Surrogate-model predictions

formula, theory, remark, work of separation W_sep [J m-2]
Mo₅Si₃(110) [I4/mcm]/K₂SnCl₆(100) [Fm3̄m] stack, surrogate r2SCAN+rVV10, this method failed a lab check: work of separation, 0.68
CoGa₃(100) [P4₂/mnm]/ErMg(110) [Pm3̄m] stack, surrogate r2SCAN+rVV10, -, 2.83
Fm-3m TaN(100) on Pm-3m Rb3AuO(110), surrogate r2SCAN+rVV10, this method failed a lab check: work of separation, 0.36
GdNbO₄(010) [C2/c]/MgGeAs₂(100) [I4̄2d] stack, surrogate r2SCAN+rVV10, -, 0.64
Sr₄As₂O(001) [I4/mmm]/CdTe(110) [F4̄3m] stack, surrogate r2SCAN+rVV10, -, 0.46
Y₆WO₁₂(101̄1) [R3̄]/SrCaSi(001) [Pnma] stack, surrogate r2SCAN+rVV10, -, 1.45
ErMg(100) [Pm3̄m]/Pd(111) [Fm3̄m] stack, surrogate r2SCAN+rVV10, -, 4.48
Mo₂GaC(101̄2) [P6₃/mmc]/Mo₂C(101) [Pbcn] stack, surrogate r2SCAN+rVV10, -, 4.93
PdCu₃(100) [Pm3̄m]/MgS(100) [Fm3̄m] stack, surrogate r2SCAN+rVV10, this method failed a lab check: work of separation, 1.14
Ag₂BaS₂(101̄1) [P3̄m1]/RuSe₂(100) [Pa3̄] stack, surrogate r2SCAN+rVV10, -, 0.6
InAs(110) [F4̄3m]/YAlO₃(100) [Pnma] stack, surrogate r2SCAN+rVV10, -, 0.59
Imma BaAg2(112) on I4/mmm WSi2(101), surrogate r2SCAN+rVV10, -, 2.07
YSi₂(101) [I4₁/amd]/Ni₃C(112̄3) [R3̄c] stack, surrogate r2SCAN+rVV10, -, 3.35
In(110) [I4/mmm]/Na₂PtO₂(001) [Immm] stack, surrogate r2SCAN+rVV10, this method failed a lab check: work of separation, 0.55
NiSb(101̄1) [P6₃/mmc]/Cu₂S(101) [P4₃2₁2] stack, surrogate r2SCAN+rVV10, this method failed a lab check: work of separation, 1.67
Y₂Si₂O₇(110) [C2/m]/CaS(100) [Fm3̄m] stack, surrogate r2SCAN+rVV10, -, 0.86
Cu₂CdSnTe₄(001) [I4̄2m]/MoTe₂(0001) [P6₃/mmc] stack, surrogate r2SCAN+rVV10, -, 0.3
IrGe(011) [Pnma]/ZrTe(101̄0) [P6̄m2] stack, surrogate r2SCAN+rVV10, -, 0.77
R-3c Fe2O3(01-12) on Fd-3m C(110), surrogate r2SCAN+rVV10, -, 1.91
YF₃(010) (β-YF3 structure)–Au(001) interface, surrogate r2SCAN+rVV10, this method failed a lab check: a work of adhesion's change between two substrates, 0.39
R-3 MgTiO3(0001) on Fm-3m MgS(100), surrogate r2SCAN+rVV10, -, 0.61
LaZn₅(0001) [P6/mmm]/ScPt₃(111) [Pm3̄m] stack, surrogate r2SCAN+rVV10, -, 3.71
GaSb(100) [F4̄3m]/SrSe(100) [Fm3̄m] stack, surrogate r2SCAN+rVV10, -, 0.61
TiSi₂(010) [Cmcm]/LaRh₂(110) [Fd3̄m] stack, surrogate r2SCAN+rVV10, -, 4.09
CaCO₃(0001) [R3̄c]/Ba₃V₂O₈(0001) [R3̄m] stack, surrogate r2SCAN+rVV10, -, 0.59
LaMg₃(100) [Fm3̄m]/TiSi₂(010) [Cmcm] stack, surrogate r2SCAN+rVV10, -, 2.35
BaTe₃(100) [P4̄2₁m]/Ga₂Te₅(100) [I4/m] stack, surrogate r2SCAN+rVV10, -, 0.38
ZrS₂(0001) [P3̄m1]/MgF₂(110) [P4₂/mnm] stack, surrogate r2SCAN+rVV10, -, 0.24
CuSe₂(010) [Pnnm]/Au(111) [Fm3̄m] stack, surrogate r2SCAN+rVV10, -, 1.04
FeRh(110) [Pm3̄m]/B₆As(101̄1) [R3̄m] stack, surrogate r2SCAN+rVV10, this method failed a lab check: work of separation, 3.99
NiO(100) [Fm3̄m]/NaI(100) [Fm3̄m] stack, surrogate r2SCAN+rVV10, -, 0.38
Y(0001) on TiSi2(001) (C54 structure), surrogate r2SCAN+rVV10, "this method has passed no lab check, and failed one on pairs that react", 2.86